# Estimates from a network trained on simulations for materials that may not exist (not simulated directly)

compound	theory	n-type Schottky barrier height [eV]
Pd(001)/Na2O(110) stack	ML-r2SCAN+rVV10 with HSE06 band edges	1.4
Pd(111)/Ca-terminated CaSnO3(010) stack	ML-r2SCAN+rVV10 with HSE06 band edges	1.2
Os(0001) on C(001) (diamond structure)	ML-r2SCAN+rVV10 with HSE06 band edges	4.5
Li(110)/LiF(110) stack	ML-r2SCAN+rVV10 with HSE06 band edges	3.7
Ta(110)/HfGeO4(001) stack	ML-r2SCAN+rVV10 with HSE06 band edges	1.8
Au(111)/ThO2(110) stack	ML-r2SCAN+rVV10 with HSE06 band edges	4.3
TiN(001)/BaO-terminated BaSnO3(001) stack	ML-r2SCAN+rVV10 with HSE06 band edges	-0.7
Ir(001)/WO3(010) stack	ML-r2SCAN+rVV10 with HSE06 band edges	0.1
W(110)/AlN(11−20) stack	ML-r2SCAN+rVV10 with HSE06 band edges	2.7
Cu3Au(111)/BeAl2O4(100) stack	ML-r2SCAN+rVV10 with HSE06 band edges	5.3
W(110) on Ga2O3(11−20) (corundum structure)	ML-r2SCAN+rVV10 with HSE06 band edges	0.4
TiAl(101) on CeO2(110) (fluorite structure)	ML-r2SCAN+rVV10 with HSE06 band edges	0.5
In(101)/KTaO3(110) stack	ML-r2SCAN+rVV10 with HSE06 band edges	-0.6
Ag(111) on Ca-ended CaZrO3(010) (orthorhombic perovskite structure)	ML-r2SCAN+rVV10 with HSE06 band edges	2.5
Ag(001) on CaTiO3(100) (orthorhombic perovskite structure)	ML-r2SCAN+rVV10 with HSE06 band edges	0.2
Al3Sc(111)/polar orthorhombic hafnia-type HfO2(210) stack	ML-r2SCAN+rVV10 with HSE06 band edges	2.0
Pb(001)/LiNbO3(11−20) stack	ML-r2SCAN+rVV10 with HSE06 band edges	0.6
Ag(001)/BaO(110) stack	ML-r2SCAN+rVV10 with HSE06 band edges	1.2
CoAl(110) on MgAl2O4(001) (spinel structure)	ML-r2SCAN+rVV10 with HSE06 band edges	3.4
Au(111)/K-terminated KMgF3(001) stack	ML-r2SCAN+rVV10 with HSE06 band edges	6.1
Pd(111)/Hf-terminated SrHfO3(101) stack	ML-r2SCAN+rVV10 with HSE06 band edges	3.3
Al3Sc(111) on YF3(001) (β-YF3 structure)	ML-r2SCAN+rVV10 with HSE06 band edges	3.5
Fe(110)/NaCl(001) stack	ML-r2SCAN+rVV10 with HSE06 band edges	2.5
Cr(110)/CdF2(111) stack	ML-r2SCAN+rVV10 with HSE06 band edges	0.2